compound, symmetry, case, method, remark, result
TmIn3(110)/InNbO4(010) stack, -, -, ML-r2SCAN+rVV10 with HSE06 band edges, this method failed a lab check; 4f levels left out, φ_Bn 0.7 eV
"glassy Te-As-Sb-Ge (11 at.% As, 5 at.% Sb and 4 at.% Ge, balance Te)", -, -, ML-HSE06, a learned potential made the glass, predicted band gap excluding tail states 1.2 eV
CuHfSb2, P4/nmm, -, ML-r2SCAN, -, Drude plasma frequency 4.6 eV
LaNiPt2, P4/mmm, "point defect Vac_Ni^{×}, Ni-rich", ML-r2SCAN, -, energy of formation 0.0 eV
I4/mmm In(001) on Cmc21 Zn2PN3(100), -, -, ML-r2SCAN+rVV10 with HSE06 band edges, this method failed a lab check, φ_Bn 2.1 eV
SrTa2O6(001)/HfS2(0001) interface, -, -, ML-r2SCAN+rVV10 with HSE06 band edges, -, hole barrier from SrTa2O6 into HfS2 -0.8 eV
Sc5As6, P-3m1, -, ML-r2SCAN, -, modulus of rigidity (G) 37 GPa
zirconium, P6/mmm, isolated Al impurity, ML-r2SCAN, -, heat of solution with respect to the pure elemental solute -0.8 eV
Ga3SbAs2(111), Pnna, from the bulk band edges, ML-r2SCAN+rVV10, -, ionization potential (IP) 4.8 eV
NaNbO3/PbZr0.25Ge0.75O3 on Sr0.5Pb0.5TiO3(001), -, -, an ML model of a dielectric-dependent hybrid + spin-orbit coupling, this method failed a lab check, hole barrier from NaNbO3 into PbZr0.25Ge0.75O3 -0.9 eV
"AlSb/AlAs heterostructure, pseudomorphic on AlAs0.875Sb0.125(001)", -, -, ML-HSE06 + spin-orbit coupling, this method failed a lab check, hole barrier from AlSb into AlAs 1.2 eV
SiZnSb4, P2/m, (101) surface, ML-r2SCAN, -, work function Φ 4.6 eV